| Crystal | Symmetry | Case | Functional | Migration barrier [eV] |
|---|---|---|---|---|
| hexagonal La6AuSn2 intermetallic | P-62m | migration of the Au vacancy, path: the easiest | ML-r2SCAN on a learned potential's paths | 1.6 |
| Ca2Ni7GaAs3 | I-4m2 | Ca migration by the vacancy mechanism, path: the easiest | ML-r2SCAN on a learned potential's paths | 1.0 |
| tetragonal CdGeP2 | I-42d | migration of the Cd vacancy, ion charge: 2, path: the easiest | ML-r2SCAN on a learned potential's paths | 0.9 |
| monoclinic Sc4GeSe2S | P2/m | migration of the S vacancy, path: the easiest | ML-r2SCAN on a learned potential's paths | 3.1 |
| rhombohedral Cu2GeS4 | R-3 | migration of the Cu vacancy, ion charge: 2, path: the easiest | ML-HSE06 on a learned potential's paths | 0.8 |
| orthorhombic Ca5NbN5 (calcium niobium nitride) | Pbcm | migration of the Ca vacancy, ion charge: 2, path: the easiest | ML-HSE06 on a learned potential's paths | 1.0 |
| monoclinic Zn2Ga2O5 (zinc gallium oxide) | P21 | migration of the Zn vacancy, ion charge: 2, path: the easiest | ML-r2SCAN on a learned potential's paths | 1.0 |
| YFe5Ga7 | Imm2 | Fe migration by the interstitial mechanism, path: the easiest | ML-r2SCAN on a learned potential's paths | 0.6 |
| Fe3Cu | Pm-3m | Fe migration by the vacancy mechanism, path: the easiest | ML-r2SCAN on a learned potential's paths | 0.7 |
| BaCrO4 | P21/c | Ba migration by the vacancy mechanism, charge: 2, path: the easiest | ML-r2SCAN on a learned potential's paths | 1.6 |
| tetragonal InSbTe3 | I-4 | In interstitial migration, ion charge: 3, path: the easiest | ML-r2SCAN+rVV10 on a learned potential's paths | 0.6 |
| tetragonal Nb4FeGe3 (niobium iron germanide) | I4/mcm | migration of the Ge vacancy, path: the easiest | ML-r2SCAN on a learned potential's paths | 1.0 |